1. orthorhombic Sr4BMoO8 in Cmmm, No. 65: ML-HSE06 predicted band gap 1.61 eV
2. rhombohedral Tl3Li3BrN2ClF12 in R-3, No. 148, (4-3-11)-oriented surface: ML-r²SCAN+rVV10 ionization energy 6.87 eV
3. triclinic AlZnCd2Si2As5S in P-1, No. 2: ML-HSEsol electronic permittivity 9.0
4. hexagonal GeSi2N4 in P6_3/m, No. 176, for T = 300 K: ML-r2SCAN isotopically pure lattice thermal conductivity 107 W/(m K)
5. Ti3AlGa2Pt5 in P2: ML-r2SCAN shear modulus 67 GPa
6. trigonal PbLiRbCl6 in P312, No. 149: ML-r²SCAN+rVV10 hole mass 11.6 m_e
7. monoclinic Ni6TiZr5BAs5 in P2_1/m, No. 11: ML-r2SCAN plasma frequency 1.68 eV
8. stack of two Hf2PSe2 monolayers: ML-r²SCAN+rVV10 (remark: this method failed a lab check) work of separation 0.340 J/m²